{"compound": "NaCdOF₂", "space_group": "Cmcm, #63", "method": "ML-r2SCAN+U", "modulus of rigidity (G) [GPa]": 21.9}
{"compound": "Si–As–Se glass (29 at.% Si, 16 at.% As and 55 at.% Se)", "method": "ML-r2SCAN+rVV10", "remark": "a learned potential made the glass", "ΔE_form [eV/atom]": -0.28}
{"compound": "amorphous SiO₂/HfO₂ gate stack with 75% Ho–25% Ti oxide dipole layer", "method": "ML-DFT (r2SCAN)", "remark": "a learned potential made the glass; this method failed a lab check; the HfO2 is largely crystalline", "threshold voltage shift [V]": -0.246}
{"compound": "In0.1875Ga0.8125Sb/Al0.625Ga0.375Sb on InP(001)", "method": "ML-HSE06+SOC", "remark": "this method failed a lab check", "CBO (Al₀.₆₂₅Ga₀.₃₇₅Sb − In₀.₁₈₇₅Ga₀.₈₁₂₅Sb) [eV]": 0.12}
{"compound": "fcc Pd", "system": "isolated V solute atom", "method": "ML-DFT (r2SCAN)", "solution enthalpy referenced to the pure solute element [eV]": -1.54}
{"compound": "Li4SeO5", "space_group": "C2/c", "method": "ML-HSE06, on the structure from r2SCANh", "high-frequency dielectric constant (HSE06)": 2.79}
{"compound": "Cu₃AsS₄", "space_group": "I-42m, #121", "system": "Cuᵢ diffusion, path: the easiest", "method": "ML-r2SCAN on a learned potential's paths", "migration energy [eV]": 0.15}
{"compound": "Sc₄Se₅", "space_group": "C2/c, #15", "method": "ML-r2SCAN+rVV10", "predicted E_gap [eV]": 0.00}